Estimated by a model fitted to DFT

Crystal & Symmetry & Case & Functional & Result \\
\hline
diamond-cubic Ge & Fd-3m & substitutional bismuth paired with substitutional selenium & ML-predicted hybrid DFT (HSE06) & pairing energy (> 0 is attractive) for (Bi_Ge–Se_Ge)^+3 formed from Bi_Ge^+1 + Se_Ge^+2 -0.58 eV \\
beta-Si3N4 & P63/m & Y on Si's site next to interstitial O & ML-hybrid DFT (HSE06) & pairing energy (> 0 is attractive) for (Y_Si–O_i)^0 formed from Y_Si^0 + O_i^0 1.24 eV \\
beta-Ga2O3 & C2/m & Mo on Ga's site next to W on Ga's site & surrogate hybrid DFT (HSE06) & pairing energy (> 0 is attractive) for (Mo_Ga–W_Ga)^+3 formed from Mo_Ga^+1 + W_Ga^+2 -0.69 eV \\
zinc-blende GaP & F-43m & potassium incorporated on the gallium sublattice paired with lutetium incorporated on the gallium sublattice & surrogate hybrid DFT (HSE06) & pairing energy (> 0 is attractive) for (K_Ga–Lu_Ga)^0 formed from K_Ga^0 + Lu_Ga^0 0.19 eV \\